These calculated values have been blurred a little, so none is exact

Within approximate HSE06, beryllium substituting for gallium complexed with an oxygen monovacancy in monoclinic Ga$_{2}$O$_{3}$ is found to have a (+1/-1) thermodynamic transition level below the conduction band edge of 0.58 eV. Magnesium substituting for hafnium in m-HfO$_{2}$ was studied in approximate HSE06 (remark: the host may rearrange around Mg_Hf(+2); the host may rearrange around Mg_Hf(+1)), where its (+2/+1) thermodynamic transition level below the conduction band edge equals 5.47 eV. Within approximate HSE06, phosphorus substituting for germanium complexed with a silicon monovacancy in zinc-blende SiGe (F$\bar{4}$3m) (chemically ordered alloy) is found to have a (-1/-2) thermodynamic transition level below the conduction band edge of 0.42 eV. Nitrogen substituting for oxygen complexed with sulfur substituting for oxygen in ZnO was studied in approximate HSE06 (remark: N_O–S_O can rearrange into a lower defect), where its (+2/+1) thermodynamic transition level below the conduction band edge equals 2.54 eV.